C10H9N3O2S2 [P-1] by ML-r²SCAN+rVV10 => CBM effective mass 5.5 m_e
Zn3MnAs8 [C2/c] by ML-DFT-r2SCAN => CBM effective mass 0.47 m_e
Al5Sb4P [R-3m] by ML-r²SCAN+rVV10 => CBM effective mass 0.29 m_e
Ag4InPSeS5 [Cc] by ML-r²SCAN+rVV10 => CBM effective mass 0.236 m_e
C2H10Cr2O6P2Zn2 [P21/c] by ML-r²SCAN+rVV10 => CBM effective mass 5.8 m_e
SrNBr3 [C2/m] by ML-r²SCAN+U+rVV10 => CBM effective mass 3.0 m_e
Cd17O32V6 [P2/m] by ML-r²SCAN+U => CBM effective mass 0.81 m_e
Al15Mn2PbK7O30 [R32] by ML-DFT-r2SCAN => CBM effective mass 0.60 m_e
NbVO5 [Pnma] by ML-DFT-r2SCAN => CBM effective mass 0.74 m_e
TcP3 [Pnma] by ML-r²SCAN, without spin-orbit coupling, over all directions => CBM effective mass 0.95 m_e
C21H15FO2 [P2_1] by ML-r²SCAN+rVV10 => CBM effective mass 7.5 m_e
Sb2Te3As12Se18 [Cm] by ML-r²SCAN+rVV10 => CBM effective mass 0.29 m_e
GdScBr6 [C2] by ML-r²SCAN+rVV10 => CBM effective mass 8.4 m_e
Y2Br2Cl [C2/m] by ML-r²SCAN+rVV10 => CBM effective mass 1.89 m_e
C7H8N2O4 [P-1] by ML-DFT-r2SCAN => CBM effective mass 6.6 m_e
ZrN2 [Pa-3] by ML-r²SCAN, without spin-orbit coupling, over all directions => CBM effective mass 1.00 m_e
Co4CdSrO8 [C2/c] by ML-r²SCAN+U => CBM effective mass 3.7 m_e
Li2BeCl4 [Fddd] by ML-DFT-r2SCAN => CBM effective mass 0.49 m_e
Ag3CuBr4 [I-42m] by ML-r²SCAN+rVV10 => CBM effective mass 0.217 m_e
USe6BrCl6 [P-1] by ML-r²SCAN+U+rVV10 => CBM effective mass 9.6 m_e
C27H24PbN2 [P1] by ML-r²SCAN+rVV10 => CBM effective mass 4.9 m_e
CdNb2O6 [Pbcn] by ML-r²SCAN+rVV10 => CBM effective mass 3.3 m_e
Co4La2Na3Cs3As6O27 [P-1] by ML-DFT-r2SCAN => CBM effective mass 21.0 m_e
CsCu2VSe4 [Ama2] by ML-DFT-r2SCAN => CBM effective mass 4.3 m_e